Q: What does ML-r2SCAN+rVV10 with HSE06 band edges give for NiSi(011) deposited on SnO₂(110) (remark: this method failed a lab check)?
A: The hole barrier is 3.11 eV.

Q: What does ML-DFT (r2SCAN) give for MgZn₂Te₃ (space group Cc)?
A: The largest thickness coupling k2 is 0.02 %.